Estimates for ideal, clean interfaces

crystal  theory  remark  result
film of RuAl (110) on La2SiO5 (100)  ML-r2SCAN+rVV10  this method failed a lab check: a work of adhesion's change between two substrates  work of interfacial separation per unit area 1.12 J m⁻²
Ga2Te5 (121) on a BaZnO2 (01-12) substrate  ML-r2SCAN+rVV10  -  interface separation energy 1.01 J m⁻²
Im-3m Na(100) on Fm-3m Co(110)  ML-r2SCAN+rVV10  -  interface separation energy 1.32 J m⁻²
Ibam Ti6Ge5(010) on Fm-3m Rb2S(110)  ML-r2SCAN+rVV10  this method failed a lab check: work of separation  interface separation energy 1.01 J m⁻²
LaMg3 (110) on a Si3Ge (110) [diamond structure (100)] substrate  ML-r2SCAN+rVV10  this method failed a lab check: work of separation  interface separation energy 2.4 J m⁻²
TiRu (100) on a Ba2NF (01-12) substrate  ML-r2SCAN+rVV10  this method failed a lab check: work of separation  interface separation energy 0.81 J m⁻²
P6422 TaSi2(0001) on Pm-3m LaMg(110)  ML-r2SCAN+rVV10  -  interface separation energy 2.78 J m⁻²
Fm-3m BaSe(100) on Pbcn AlTaO4(010)  ML-r2SCAN+rVV10  -  interface separation energy 1.36 J m⁻²
Cu2SnTe3 (010) on a Hf3Si2 (110) substrate  ML-r2SCAN+rVV10  -  interface separation energy 2.72 J m⁻²
InGaSb2 (112) [zincblende (110)] on a HgCdTe2 (100) [zincblende (110)] substrate  ML-r2SCAN+rVV10  -  interface separation energy 0.89 J m⁻²
TaRu (101) on a KLaTe2 (11-20) substrate  ML-r2SCAN+rVV10  this method failed a lab check: work of separation  interface separation energy 1.31 J m⁻²
I-42d AgInTe2(001) on Fm-3m CdO(100)  ML-r2SCAN+rVV10  -  interface separation energy 0.35 J m⁻²
P6/mmm NbB2(0001) on Fm-3m Pt(110)  ML-r2SCAN+rVV10  -  interface separation energy 5.99 J m⁻²
Y2BiO2 (101) on a ZnAl2S4 (110) substrate  ML-r2SCAN+rVV10  this method failed a lab check: work of separation  interface separation energy 1.27 J m⁻²
Cr3C (010) on a SrHg (110) substrate  ML-r2SCAN+rVV10  -  interface separation energy 2.6 J m⁻²
R-3m CdCN2(01-12) on P42/nmc ZrO2(001)  ML-r2SCAN+rVV10  -  interface separation energy 1.1 J m⁻²
β-W (100) on a FeCo (110) substrate  ML-r2SCAN+rVV10  -  interface separation energy 5.3 J m⁻²
P6/mmm LaGa2(10-12) on R-3m KErTe2(10-11)  ML-r2SCAN+rVV10  this method failed a lab check: work of separation  interface separation energy 1.01 J m⁻²
Sc2C (0001) on a Ta2Ni (211) substrate  ML-r2SCAN+rVV10  -  interface separation energy 3.31 J m⁻²
Ti3InN (100) on a MgI2 (0001) substrate  ML-r2SCAN+rVV10  this method failed a lab check: work of separation  interface separation energy 0.3 J m⁻²
Pd4S (110) on a NaBr (100) substrate  ML-r2SCAN+rVV10  this method failed a lab check: work of separation  interface separation energy 0.72 J m⁻²
I-42d SiO2(100) on Cc Cu2SiS3(010)  ML-r2SCAN+rVV10  -  interface separation energy 1.69 J m⁻²
hexagonal Co (0001) on a ZrMo2 (111) substrate  ML-r2SCAN+rVV10  -  interface separation energy 4.76 J m⁻²
BaMg2Sb2 (0001) on a LiI (100) substrate  ML-r2SCAN+rVV10  -  interface separation energy 0.44 J m⁻²
Pnma Ca2SiO4(010) on P3221 SiO2(10-10)  ML-r2SCAN+rVV10  -  interface separation energy 3.03 J m⁻²
film of RuAl (110) on N-terminated tungsten carbide-type TaN (10−12)  ML-r2SCAN+rVV10  this method has passed no lab check, and failed one on pairs that react  work of interfacial separation per unit area 2.79 J m⁻²
V(110) on Ta2C(01−11) (anti-CdI2 structure)  ML-r2SCAN+rVV10  this method has passed no lab check, and failed one on pairs that react  work of interfacial separation per unit area 4.76 J m⁻²
hexagonal MoTe2 (0001) on a CsAgO (110) substrate  ML-r2SCAN+rVV10  -  interface separation energy 0.33 J m⁻²
BeSiN2 (010) on an InSe (0001) [P63/mmc] substrate  ML-r2SCAN+rVV10  -  interface separation energy 0.38 J m⁻²
Fd-3m Lu2Sn2O7(110) on Fm-3m KH(110)  ML-r2SCAN+rVV10  -  interface separation energy 1.26 J m⁻²
FePt (101) on a MgS (100) substrate  ML-r2SCAN+rVV10  this method failed a lab check: work of separation  interface separation energy 0.94 J m⁻²
Er (10-11) on a TaB (010) substrate  ML-r2SCAN+rVV10  -  interface separation energy 3.97 J m⁻²